ML estimates:

According to ML-r2SCAN shifted to the HSE06 gap, ScSi$_2$O$_6$ [P$\bar{1}$, triclinic] has an onset of direct absorption at 10 per μm of 7.18 eV.
At the ML-r2SCAN shifted to the HSE06 gap level, Ag2GaAlO4 [R-3m] shows an onset of direct absorption at 10 per μm of 4.19 eV.
At the ML-r2SCAN shifted to the HSE06 gap level, rubidium scandium double tungstate [P$\bar{3}$m1, trigonal] shows an onset of direct absorption at 10 per μm of 6.22 eV.
According to ML-r2SCAN+U shifted to the HSE06 gap, B$_3$Sn$_2$O$_7$ [Cmc2$_1$, orthorhombic] has an onset of direct absorption at 10 per μm of 2.67 eV.